Machine-learning estimates, not calculations

formula; theory; remark; work of separation [J/m²]
AlPO4(10−12)–Li(110) interface; ML-predicted r2SCAN+rVV10; this method failed a lab check: a work of adhesion's change between two substrates; 1.78
Pnma Ir2Si(001)/Pnma Ru2Si(001) junction; ML-predicted r2SCAN+rVV10; -; 5.48
Fm-3m Ag(110)/Pm-3n V3Ge(110) junction; ML-predicted r2SCAN+rVV10; -; 3.04
Cu3Au(111) on Sb2O3(100) (valentinite structure); ML-predicted r2SCAN+rVV10; this method failed a lab check: a work of adhesion's change between two substrates; 0.52
P-3m1 ZrTe2(0001) on Pnnm Ti2Se(110); ML-predicted r2SCAN+rVV10; -; 1.62
R-3m Sb2Te3(0001) on R-3m RbLaO2(0001); ML-predicted r2SCAN+rVV10; -; 0.31
P6_3/mmc Cr2AlC(0001)/P2_1 Te2O5(10-1) junction; ML-predicted r2SCAN+rVV10; this method failed a lab check: work of separation; 3.61
P6/mmm YCu5(0001)/P-42_1m BaSe3(100) junction; ML-predicted r2SCAN+rVV10; this method failed a lab check: work of separation; 2.72
P-6m2 ZrTe(10-10)/F-43m GaN(110) junction; ML-predicted r2SCAN+rVV10; this method failed a lab check: work of separation; 0.41
P6_3/mmc Ti2InN(0001)/Fd-3m LaPt2(111) junction; ML-predicted r2SCAN+rVV10; -; 3.4
Fm-3m Al(100)/P-6m2 WN(0001) junction; ML-predicted r2SCAN+rVV10; -; 4.82
Fm-3m Al(100)/Fm-3m HoAs(100) junction; ML-predicted r2SCAN+rVV10; -; 1.26
I4/mmm MoSi2(101) on Pnnm InS(010); ML-predicted r2SCAN+rVV10; this method failed a lab check: work of separation; 1.79
P6_3mc ZnO(11-20)/F-43m GaN(110) junction; ML-predicted r2SCAN+rVV10; -; 2.01
P4_12_12 MgAs4(101)/P4/nmm SrTiN2(001) junction; ML-predicted r2SCAN+rVV10; -; 0.82
Im-3m W(110) on Pm-3n Mo3Ge(110); ML-predicted r2SCAN+rVV10; -; 5.28
Fm-3m Au(111)/F-43m CdS(111)B junction; ML-predicted r2SCAN+rVV10; this method failed a lab check: work of separation; 0.79
Fd-3m YRh2(100) on P6/mmm LaGa2(0001); ML-predicted r2SCAN+rVV10; -; 3.2
I4/mcm Zr2Ni(110) on P63/mmc Be(0001); ML-predicted r2SCAN+rVV10; -; 3.34
Fm-3m Ir(111)/I4/mcm Hf2Ge(211) junction; ML-predicted r2SCAN+rVV10; -; 5
I4/mcm Ta2Si(112)/P4_12_12 TeO2(101) junction; ML-predicted r2SCAN+rVV10; this method failed a lab check: work of separation; 3.79
F-43m ScNiSb(110)/P2_1/c Ba2TiO4(10-1) junction; ML-predicted r2SCAN+rVV10; -; 1.52
Pm-3m TaIr3(100) on Fm-3m PtIn2(111); ML-predicted r2SCAN+rVV10; -; 3.14
Pm-3m TlCl(110)/R-3c Cr2O3(01-12) junction; ML-predicted r2SCAN+rVV10; -; 0.58
Fd-3m LaRh2(110) on P31c Si3N4(10-10); ML-predicted r2SCAN+rVV10; this method failed a lab check: work of separation; 3.58
P4/mbm Mo3B2(110)/Pm-3m HoRh(111) junction; ML-predicted r2SCAN+rVV10; -; 4.42
I4_1/a SrWO4(101)/Cmc2_1 Cs2S3(110) junction; ML-predicted r2SCAN+rVV10; -; 0.45
ZrN(110)–Hf(0001) interface; ML-predicted r2SCAN+rVV10; this method has passed no lab check, and failed one on pairs that react; 3.64
P4/nmm BaHBr(001)/P-6m2 GaSe(0001) junction; ML-predicted r2SCAN+rVV10; -; 0.21
Cmcm ScGe(111)/Ibam Na3AgO2(001) junction; ML-predicted r2SCAN+rVV10; this method failed a lab check: work of separation; 0.72
Pm-3m VIr3(111)/P6_3/mmc La(0001) junction; ML-predicted r2SCAN+rVV10; -; 3.79
Pbcn V2C(111)/F-43m InAs(110) junction; ML-predicted r2SCAN+rVV10; this method failed a lab check: work of separation; 2.51